Estimated by a model fitted to DFT

Calculations on Fe at a C site paired with a Si_i interstitial in 4H-SiC with ML-HSE06 yield a pair binding energy at total charge +3 of 0.49 eV.
With surrogate HSE06, we obtain for a V_Ge vacancy next to a Be atom at an interstitial site in rutile GeO2 a pair binding energy for a Fermi level at the conduction band's bottom of 5.26 eV.